Properties predicted by machine learning for materials that may not exist (not simulated directly).

Within ML-r2SCAN, PbFeRb$_{3}$Br$_{7}$ [P4$_{2}$mc] is found to have a formation energy of -1.5 eV/atom.
a P4$_{2}$/n Hf$_{3}$Ge (100)/P4$_{2}$/mnm MgTa$_{2}$O$_{6}$ (101) stack was studied in ML-r2SCAN+rVV10 (remark: this method failed a lab check), where its work of separation equals 2.5 J/m².
Within ML-HSE06, nitrogen on the silicon site (N$_{\mathrm{Si}}$) in Be$_{2}$Si$_{2}$AsP$_{3}$ [C2] (remark: further charges may be stable) is found to have a transition level above valence band (0/-1) of 1.3 eV.
Rh$_{2}$MgSc (114) [P4/mmm] was studied in ML-r2SCAN, where its work function equals 3.9 eV.
Within ML-r2SCAN, the (0001) surface of Mo15O42(VO4)2 [R-3] is found to have a surface energy of 0.1 J/m2.
Gd$_{4}$LiS$_{5}$ (101) [Immm] was studied in ML-r2SCAN, where its surface energy equals 0.7 J/m2.
A dilute Co solute in Ir [Fm-3m] was studied in ML-r2SCAN, where its heat of solution from its element equals 0.1 eV.
NaMg2InTe4 [Pmn21] was studied in ML-r2SCAN, where its electronic permittivity equals 5.3.
the Fm-3m SrF$_{2}$ (111)/Pm-3m SrTiO$_{3}$ (110) interface was studied in ML-r2SCAN+rVV10 with HSE06 band edges, where its valence offset (film less substrate) equals -3.0 eV.
AgMgI$_{2}$F [R-3c] (at 300 K) was studied in ML-r2SCAN+rVV10, where its isotopically pure lattice thermal conductivity equals 1.1 W/(m K).
Within ML-r2SCAN, a-Al$_{2}$O$_{3}$ with a Ti$_{3}$Pt metal gate, with 4.5 O/nm² at the interface (remark: a learned potential made the glass) is found to have a unrelaxed work of separation of 3.0 J/m².
LuK$_{3}$Ge$_{2}$O$_{7}$ [P6$_{3}$/mmc] was studied in ML-r2SCAN, where its formation energy equals -2.4 eV/atom.